Machine-learning estimates, not calculations

## 4H-SiC, V_C-mediated Sn_C diffusion, q = -2
estimated HSE results
migration barrier: 4.7 eV

## wurtzite GaN, diffusion of interstitial W, q = +4
surrogate r²SCAN results
migration barrier: 1.47 eV

## theta-Al2O3, pair made of Ba incorporated on the Al sublattice and Ta incorporated on the Al sublattice
surrogate HSE results
Eb for neutral defects (positive = bound): 4.22 eV

## monoclinic HfO2 [P21/c], In on Hf's site next to Mn on Hf's site
surrogate HSE results
Eb for In_Hf⁻ + Mn_Hf⁻ ⇌ (In_Hf-Mn_Hf)²⁻ (positive = bound): -0.06 eV